Machine-learning estimates, not calculations

Within estimated HSE06 hybrid DFT, a complex of Mo at the W position and the Cr interstitial in 2H-tungsten diselenide [P6₃/mmc, hexagonal] is found to have a pair binding energy for E_F at midgap (energy released on pairing) of 0.02 eV.

A complex of Ge at the B position and Mg at the B position in cubic BN (boron nitride) [F-43m, cubic] was studied in ML-estimated HSE06 hybrid DFT, where its pair binding energy for Ge_{B}[1+] + Mg_{B}[0] ⇌ (Ge_{B}–Mg_{B})[1+] (energy released on pairing) equals 0.24 eV.